Estimates, from a fitted model

# ML-estimated direct gap [eV]
Ba4CN4, 1.97
CaGaFeSe4, 1.41
Gd3Sc5O12, 5.81
Al3Nb2Te11, 1.04
ZnAl0.7La1.3O4, 5.34
Br7La2Na, 4.91
KMgPrTe3, 2.18
Br16SmTa3Te, 1.97